WV₈Sn₂MnO₂₈ [#2] by ML-r2SCAN → static dielectric constant κ 11.7
P₂O₃ [#148] by ML-r2SCAN → static dielectric constant κ 5.20
InTlK₂O₄ [#166] by ML-r2SCAN → static dielectric constant κ 12.0
WSc₂Ca₃O₉ [#164] by ML-r2SCANh → static dielectric constant κ 44.7
AgAs₂O₆ [#12] by ML-r2SCAN → static dielectric constant κ 14.0
Mn2P2O5 [P-1] by ML-r2SCAN+U and HSE06 → static dielectric constant κ 7.8
FeVAlO₆ [#15] by ML-r2SCAN+U and HSE06 → static dielectric constant κ 34.5
W₂₄N₄₇H [#5] by ML-r2SCAN → static dielectric constant κ 15.9
AgGa5Se8 [P21212] by ML-r2SCAN and r2SCAN+rVV10 → static dielectric constant κ 10.4
CrAsOF₉ [#14] by ML-r2SCAN and r2SCAN+rVV10 → static dielectric constant κ 4.29
Nb₂CuBa₃O₉ [#12] by ML-r2SCAN and HSE06 → static dielectric constant κ 43.8
K4Na2Si9O21 [P-1] by ML-PBEsol+U → static dielectric constant κ 6.6
U₂LiO₆ [#166] by ML-r2SCAN → static dielectric constant κ 24.1
Hf₂TiO₆ [#60] by ML-HSE06 → static dielectric constant κ 32.5
CsCaVO4 [P21/m] by ML-PBEsol+U → static dielectric constant κ 8.8
Fe₃Sb₅O₁₂ [#217] by ML-r2SCAN → static dielectric constant κ 21.1
HgBaGeS₄ [#40] by ML-r2SCAN and r2SCAN+rVV10 → static dielectric constant κ 11.1
Cs2Ti4W2O13 [R3m] by ML-r2SCAN+U, with HSE06's ε∞ → static dielectric constant κ 17.7
Lu2InAlO6 [P21/c] by ML-HSE06 → static dielectric constant κ 18.9
SbTaO₄ [#109] by ML-r2SCAN+U and HSE06 → static dielectric constant κ 64.6
HgBe₄Ba₂I₁₄ [#5] by ML-r2SCAN → static dielectric constant κ 7.9
Pb₄Zn₂BeMgN₈ [#82] by ML-r2SCAN → static dielectric constant κ 19.5
In₃₁MnAs₃₁S [#160] by ML-r2SCAN and r2SCAN+rVV10 → static dielectric constant κ 15.1
Fe₂Sb₂₇O₃₃ [#87] by ML-r2SCAN+U and HSE06 → static dielectric constant κ 14.5